Throughout this document, values are a machine-learned model's estimates of what the named functional would produce, not calculations or measurements. Some random noise has been added.

The best-site segregation energy for In substituting for Si at the Si(001) face beneath a layer of Hf3Si2 (remark: an idealized interface), according to surrogate r2SCAN, is -1.5 eV.
In surrogate r2SCAN, the dopant segregation energy (best interface site relative to the semiconductor interior, negative if the interface is preferred) associated with an interface between amorphous AlO1.29N0.14 and Si(001) containing an interstitial Pd atom (remark: an idealized interface; a learned potential made the glass) is about 0.0 eV.
In the surrogate r2SCAN description of the P-on-Si substitution at the boundary between Si(001) and a film of amorphous La0.8Si0.2O1.6 (remark: an idealized interface; a learned potential made the glass), the minimum segregation energy (interface minus semiconductor interior, at the most favourable site) is -0.81 eV.
The value we adopt for the surrogate r2SCAN solute segregation energy (energy with the dopant at its preferred interface site less that with it in the semiconductor) of the SrSi/Si(110) interface with the H_i defect (remark: an idealized interface) is -1.69 eV.
Within the surrogate r2SCAN approximation, the interface segregation energy (referenced to the dopant inside the semiconductor, negative if the best interface site attracts it) for As on the Si sublattice where Au meets Si(001) (remark: an idealized interface) takes the value -1.16 eV.
System: the Zn_Si substitutional defect sitting between the Y2In film and the Si(111) surface (remark: an idealized interface); functional: surrogate r2SCAN; best-site segregation energy (interface minus semiconductor interior): -2.3 eV.
Within the surrogate r2SCAN approximation, the dopant segregation energy (best interface site relative to the semiconductor interior, negative if the interface is preferred) for the Pt_i defect at the interface of Si(001) with an overlayer of LaZn (remark: an idealized interface) takes the value -2.4 eV.
Within surrogate r2SCAN, the segregation energy for one Sb atom in place of a host Si atom at the junction of amorphous Hf0.5Zr0.5O1.45N0.36 and Si(001) (remark: an idealized interface; a learned potential made the glass) comes to -0.5 eV.
When a substitutional Sb atom at the interface that Ge(001) forms with Mo3Ge (A15) (remark: an idealized interface) is treated with surrogate r2SCAN, the solute segregation energy (energy with the dopant at its preferred interface site less that with it in the semiconductor) is -1.7 eV.
Based on surrogate r2SCAN, the segregation energy for Zn at an interstitial site at the interface between NbRh3 (relaxed from COD 1539040) and Si(001) (remark: an idealized interface) is estimated at -2.3 eV.
The surrogate r2SCAN number for the dopant segregation energy of C at an interstitial site sitting between the Tl (hcp) film and the Si(001) surface (remark: an idealized interface) is -2.4 eV.
For substitutional C on the Ge site sitting between the RhGe film and the Ge(001) surface (remark: an idealized interface), the surrogate r2SCAN interface segregation energy (referenced to the dopant inside the semiconductor, negative if the best interface site attracts it) is about -0.32 eV.
Surrogate r2SCAN puts the minimum segregation energy (interface minus semiconductor interior, at the most favourable site) for Zn at a site normally held by Si at the interface that Si(001) forms with amorphous HfTiO4 (remark: an idealized interface; a learned potential made the glass) at 0.0 eV.
When the Mn interstitial at the buried interface of ScPt-covered SiGe(001) (remark: an idealized interface) is treated with surrogate r2SCAN, the segregation energy is -1.8 eV.
The segregation energy (final minus initial energy as the dopant leaves the semiconductor interior for the best interface site) that surrogate r2SCAN assigns to the F interstitial at the boundary between Si(001) and a film of Lu (remark: an idealized interface) is -3.0 eV.
Question: For Te substituting for Ge at the interface of Ru (hcp) on Ge(111) (remark: an idealized interface), what is the bulk-to-interface transfer energy (dopant energy at the best interface site minus that in the semiconductor) in surrogate r2SCAN? Answer: -2.1 eV.
